Estimates, from a fitted model

# ML-estimated thermal conductivity [W/(m K)]; ML-estimated volume per atom [Å³/atom]; ML-estimated incompressibility [GPa]; ML-estimated linear thermal expansion coefficient [10⁻⁶/K]
Pt3Se2Sb2, 8.1, 20.8, 85, 10.5
LiS, 2.45, 16.98, 31.8, 25.1
Zr0.9869Sr0.0131O2, 6.8, 11.52, 175, 7.4
W3S4, 6.1, 18.69, 71, 10.0
Mg2In3Sn2As6P, 2.94, 27.0, 55, 5.7
Ba0.6Sr0.4SnO3, 3.70, 13.64, 166, 9.5
Li3SBr, 2.31, 18.01, 32.7, 30.5
Zr1.12Ni0.588S0.392Sb0.9, 6.4, 19.41, 119, 10.7
Ba0.27Sr0.73SnO3 (Pnma), 3.10, 13.32, 164, 9.6
YbCa2Bi2, 1.64, 32.6, 38.7, 16.3
B4Se3, 18.6, 15.41, 58, 8.6
Sr3In2O6, 2.82, 15.54, 110, 12.7
NaRh0.2Lu0.8F4, 1.65, 12.77, 64, 20.9
Ba0.58Cd0.42CO3, 1.75, 13.39, 65, 17.3
Rb2Sb3N3O13, 1.58, 15.01, 41.5, 20.1
Cd0.2Be0.8Te, 8.0, 24.2, 59, 7.9